* Sb₂Te₃ monolayer on a Ru(0001) electrode: ML-r²SCAN+rVV10 with HSE06 band edges (remark: this method failed a lab check) Schottky barrier Φ_n -0.3 eV
* ZrS₃ monolayer on a Zn(0001) electrode: ML-r²SCAN+rVV10 with HSE06 band edges (remark: this method failed a lab check) Schottky barrier Φ_n 0.1 eV
* SnS monolayer on a PtTe₂ electrode: ML-r²SCAN+rVV10 with HSE06 band edges (remark: this method failed a lab check) Schottky barrier Φ_n 1.2 eV
* monolayer HfS2 on Os(0001): ML-r²SCAN+rVV10 with HSE06 band edges (remark: this method failed a lab check) Schottky barrier Φ_n 0.4 eV
* phosphorene monolayer on a NiTe₂ electrode: ML-r²SCAN+rVV10 with HSE06 band edges (remark: this method failed a lab check) Schottky barrier Φ_n 0.7 eV
* InSe monolayer on a ZrSiTe electrode: ML-r²SCAN+rVV10 with HSE06 band edges (remark: this method failed a lab check) Schottky barrier Φ_n 0.9 eV
* Bi₂Te₃ monolayer on a Tl(10-10) electrode: ML-r²SCAN+rVV10 with HSE06 band edges (remark: this method failed a lab check) Schottky barrier Φ_n -0.8 eV
* monolayer GaSe on Mo(100): ML-r²SCAN+rVV10 with HSE06 band edges (remark: this method failed a lab check) Schottky barrier Φ_n 1.6 eV
* h-BN monolayer on a HfTe₂ electrode: ML-r²SCAN+rVV10 with HSE06 band edges (remark: this method failed a lab check) Schottky barrier Φ_n 3.8 eV
* SnS₂ monolayer on a NiTe₂ electrode: ML-r²SCAN+rVV10 with HSE06 band edges (remark: this method failed a lab check) Schottky barrier Φ_n 0.3 eV
* MoSSe monolayer (S side down) on a Nb₂CS₂ electrode: ML-r²SCAN+rVV10 with HSE06 band edges (remark: this method failed a lab check) Schottky barrier Φ_n 1.2 eV
* monolayer GeSe on NiSi2(111): ML-r²SCAN+rVV10 with HSE06 band edges (remark: this method failed a lab check) Schottky barrier Φ_n 1.0 eV